trigonal CeScGeCl₂ [P3m1, trigonal] | ML-r²SCAN+rVV10 | electron band mass 0.50 m₀
monoclinic Na₂W₂O₇ [C2, monoclinic] | ML-r²SCAN | electron band mass 2.57 m₀
tetragonal SrPt₂O₅ [P4₂/mnm, tetragonal] | ML-r²SCAN+U | electron band mass 1.42 m₀
PHBr2Cl8 [I4mm] | ML-r²SCAN+rVV10 | electron band mass 1.71 m₀
orthorhombic Cs₄Ga₂Se₅ [C222₁, orthorhombic] | ML-r²SCAN+rVV10 | electron band mass 0.44 m₀
trigonal Np(HPO₃)₂ [P3̄m1, trigonal] | ML-r²SCAN+rVV10 | electron band mass 10.9 m₀
orthorhombic Ra₃SrPo₄ [Cmmm, orthorhombic] | ML-r²SCAN+rVV10 | electron band mass 0.33 m₀
C6H4N2Se [P21/c] | ML-r²SCAN+rVV10 | electron band mass 3.9 m₀